Rough figures, taken from calculations and perturbed at random.

The entry for migration of the platinum interstitial in ZnSe (F-43m, no. 216, zinc-blende, charge state 0) records the approximate HSE06 migration barrier (in all three dimensions) as 0.58 eV.
The approximate HSE06 result for the metastable transition level below conduction band (0/-1) of F on O's site next to Y on Hf's site in HfZrO4 (Pc, an ordered alloy) is about -0.1 eV.
Checked the approximate r2SCAN segregation energy (from the interior of In0.25Ga0.75As) for germanium substituted for gallium or indium at the interface between In0.25Ga0.75As and the GaAs(001) substrate (1.56×10¹⁴ per cm²) and got 0.1 eV.
If approximate HSE06 is used for interstitial H at the In0.5Ga0.5As/InP(001) interface (1.43×10¹⁴ per cm²), the resulting partition energy (inside In0.5Ga0.5As less inside InP) is 0.0 eV.
Applied to migration of the chromium interstitial in Sc2O3 (Ia-3, no. 206, bixbyite, charge state +3, unpaired electrons: 3) (remark: r2SCAN's barrier changed by -0.40 eV from the smaller supercell to the larger, so it may not be converged in the cell's size), approximate r2SCAN gives the migration barrier (in all three dimensions) as about 1.75 eV.
Applied to a defect pair of silicon replacing indium and nitrogen replacing phosphorus (Si_In–N_P) in cubic InP (F-43m, no. 216), approximate r2SCAN gives the binding energy (positive if they attract) (N_P(0) + Si_In(+1) → N_P–Si_In(+1)) as 0.0 eV.
